Source of all values: a machine-learned model estimating the named method's output, not calculations or measurements. Some random noise has been added.

Within the ML-predicted r2SCAN+rVV10 approximation, the work of adhesion (energy per area to part the interface into relaxed surfaces, leaving the impurity where the energy is lower) for Na(110) bonded to LaAlO3(11-20) (rhombohedral perovskite structure) with 11.1 Cl atoms per square nanometre in between (remark: this method failed a lab check: a work of adhesion's change between two substrates) takes the value 0.7 J/m2.
The ML-predicted r2SCAN data give the segregation energy (best interface site versus semiconductor bulk, negative values favour pile-up) for interstitial Na at the interface of amorphous Al0.6Si0.4O1.7 on Si(001) (remark: an idealized interface; a learned potential made the glass) as -3.5 eV.
[ML-predicted r2SCAN] The relaxed interfacial work of separation for the interface between Nb(110) and wurtzite-type GaN(10-10) containing C impurities at 8.4e14 cm⁻² (remark: not checked against measurements) is 1.78 J/m2.
Using ML-predicted HSE06, we find that the binding energy (cost of moving the two defects far apart, all species neutral) for a pair of adjacent defects in silicon comprising one Cl atom in an interstitial position and an extra Cl atom between lattice sites is 0.49 eV.
In ML-predicted HSE06, the interstitial trapping energy associated with the complex formed when Ag at an interstitial site joins the Mg3V complex in germanium (remark: all defects neutral) is 3.2 eV.
With ML-predicted r2SCAN+rVV10, the work of separation for the Cu(111)/Ti-ended Mn5Si3-type Ti5Si3(10-11) interface after the addition of 0.19 ML of Zr (remark: this method has passed no lab check, and failed one on pairs that react) is 3.48 J/m2.
If ML-predicted r2SCAN is used for the Ag interstitial at the junction of WSi2 (MoSi2 type) and Ge(001) (remark: an idealized interface), the resulting interfacial segregation energy (energy at the preferred interface site, taking the semiconductor interior as zero) is -1.7 eV.
We consider the nearest-neighbour pair of a single As vacancy and Al substituting for Ga in InGaAs2, for which the ML-predicted HSE06 neutral-pair binding energy is 0.2 eV.
Estimated neutral-pair binding energy for Mo at a site normally held by Cd adjacent to a single C interstitial in zinc-blende CdTe (ML-predicted HSE06): 3.7 eV.
Going by ML-predicted r2SCAN+rVV10, the relaxed film-substrate work of separation for Au(111) on rutile-type RuO2(101) with Cl at a coverage of 0.62 ML between them (remark: this method has passed no lab check, and failed one on pairs that react) should be 0.9 J/m².
For the Ir(001)/Li2SiO3(100) (lithium metasilicate structure) junction incorporating 10.7 Al atoms per square nanometre (remark: not checked against measurements), the interfacial work of separation at the ML-predicted r2SCAN level of theory is 0.5 J/m².
